Predictions of a model fitted to DFT for known or invented materials.

the monoclinic NbAs2(20-1)/cubic SrMg(100) interface was studied in ML-r2SCAN+rVV10, where its work function difference (NbAs2 minus SrMg) equals 2.02 eV.
Within ML-DFT (r2SCAN), Mo2FeGe [Ama2] is found to have a fractional change in magnetic moment per fractional change in volume of 1.70.
Within ML-DFT (r2SCAN), Ac2InAlO6 [Immm] is found to have a constant-volume specific heat (Cv, 298 K) of 0.293 J/(g K).
Ca9Sn3N2 [P-3m1] was studied in ML-DFT (r2SCAN), where its mean vibrational frequency equals 180 cm⁻¹.
Within ML-DFT (r2SCAN), Ca2MgPt4Mn3 [P-4m2] is found to have a bandwidth of hyperbolic dispersion of 0.000 eV.
Within ML-r2SCAN+U and HSE06, CoGaBO4 [P41] is found to have a highest figure of merit for piezoelectric energy harvesting of 0.14 GPa.
Within ML-DFT (r2SCAN), La2F4MgSn3 [P-4m2] is found to have a lowest volume plasmon energy E_p of 10.1 eV.
Mn3GeN [Pm-3m] was studied in ML-DFT (r2SCAN), where its fractional change in magnetic moment per fractional change in volume equals 0.91.